Calculated results with some random noise added

formula	case	theory	remark	result
monoclinic ZrO2	one Cl atom in place of a host O atom with N at a site normally held by O as its nearest neighbour	approximate HSE06	-	energy lowering upon pairing, Cl_O(+1) + N_O(+2) → Cl_O–N_O(+3) 0.96 eV
Si2N2O	diffusing Cr interstitials with charge +2, orthorhombic, unpaired electrons: 4	approximate HSE06	-	migration barrier (along [0 0 1]) 0.49 eV
baddeleyite-type HfO2	extra Cu atom between lattice sites and S on the O sublattice on neighbouring sites	approximate HSE06	a level of S_O–Cu_i may be missing	binding energy (attraction positive) for S_O(+2) + Cu_i(+2) → S_O–Cu_i(+4) -0.31 eV
zinc-blende CdTe	Mn atom at an interstitial site, q = +2, unpaired electrons: 5	approximate r2SCAN	The lowest form's or the saddle's largest moves, in the smaller cell and then in HSE06, add up to over 0.8 Å, so HSE06's value is less sure	long-range migration barrier (in all three dimensions) 0.36 eV